Compound & Symmetry & Case & Theory & Ionization potential (IP) [eV] \\
\hline
(101)-oriented GeMoS$_4$ surface & P2$_1$2$_1$2 & - & ML-r2SCAN+U & 5.86 \\
(10-14)-oriented C$_2$CdNiO$_6$ surface & R-3 & - & ML-DFT (r2SCAN) & 6.45 \\
(30-31)-oriented Ga$_3$S$_6$Y surface & P-31c & - & ML-DFT (r2SCAN) & 6.43 \\
Be2SiO2Br4 & Ibam & (130) surface & ML-DFT (r2SCAN) & 7.07 \\
(11-20)-oriented AlAsGaSb surface & R3m & - & ML-r2SCAN+rVV10 & 4.98 \\
(011)-oriented BO$_6$Sc$_3$ surface & P2$_1$/c & - & ML-DFT (r2SCAN) & 6.64 \\
Sn2HfO6 & P21/c & (011) surface & ML-r2SCAN+rVV10 & 7.48 \\
Ca2Ag2O5 & Pna21 & (110) surface & ML-r2SCAN+U+rVV10 & 4.89 \\
(210)-oriented IrSeSi surface & P2$_1$/c & - & ML-DFT (r2SCAN) & 5.37 \\
(110)-oriented Mn$_3$O$_{19}$Sr$_8$Zr$_4$ surface & Pbcn & - & ML-DFT (r2SCAN) & 2.94 \\
Mg6Te5O & P31m & (11-24) surface & ML-DFT (r2SCAN) & 5.63 \\
Sr8Ca5Pt2Au4O23 & Pmn21 & (110) surface & ML-DFT (r2SCAN) & 3.53 \\